This document contains no calculations or measurements, only machine-learned estimates of what each named method would give. Some random noise has been added.

For a system consisting of one B atom in an interstitial position at the interface that Si(111) forms with Sr (remark: an idealized interface), the ML-predicted r2SCAN segregation energy per atom (most stable interface position minus a position inside the semiconductor) is -3.5 eV.
[ML-predicted HSE06] The E_bind (isolated defects minus complex) for neutral defects for Au on Ge's site next to interstitial O in zinc-blende SiGe (F-43m, an ordered alloy) is 0.3 eV.
This section concerns In on B's site next to interstitial Mo in cubic BAs (F-43m), whose binding energy (positive if they attract) (between neutral defects) in ML-predicted HSE06 is about 0.20 eV.
Within ML-predicted HSE06, the binding energy Eb (neutral defects, isolated defects minus complex) for a Co-vacancy complex in diamond-cubic germanium comes to about 1.51 eV.
For the relaxed work of adhesion of the Cd(0001)/Mo-terminated SrMoO3(001) boundary decorated with 1 ML of P (remark: not checked against measurements), ML-predicted r2SCAN yields 0.5 J/m2.
Checked the ML-predicted r²SCAN+rVV10 relaxed separation work for a film of Bi(0001) on MgB-terminated MgB2(10-14) with F at 11.7 atoms per nm² at the interface (remark: this method has passed no lab check, and failed one on pairs that react) and got 0.3 J/m2.
If ML-predicted HSE06 is used for monolayer MoS2 with the V_S defect sitting right next to an added Ti atom on top of the layer, the resulting neutral-state binding energy is about 2.9 eV.
Evaluating the total association energy (energy released when the vacancy and all dopants come together, all species neutral) for a dopant-vacancy complex of composition InTe2V in diamond-cubic germanium (Fd-3m) with ML-predicted HSE06 gives 5.7 eV.
ML-predicted r2SCAN | Se on a host lattice site at the buried interface of Sc-covered Si(001) (remark: an idealized interface) | interface segregation energy (lowest-energy interface site minus semiconductor bulk site) | -2.8 eV
The ML-predicted r2SCAN relaxed separation work for Pb(001) in contact with NiSi(111) across an interface containing 10.6 atoms of N per square nanometre (remark: not checked against measurements) is 0.53 J/m2.
